CuZn$_{3}$O$_{3}$ (Cm, No. 8)
functional: ML-r2SCAN
predicted VBM–CBM gap: 0.00 eV